Within ML-HSE06, ordered CaTe0.25Se0.375S0.375 (Pm-3m, no. 221) is found to have a predicted band gap of 2.5 eV.
K4SnS5 (Pbcn) was studied in ML-HSE06, where its predicted band gap equals 3.0 eV.
Rb4MgU3O12 (Im-3m) was studied in ML-HSE06, where its predicted band gap equals 3.9 eV.
Within ML-HSE06, Pr2Nb2I (C2/c) (remark: 4f levels left out) is found to have a predicted band gap of 0.0 eV.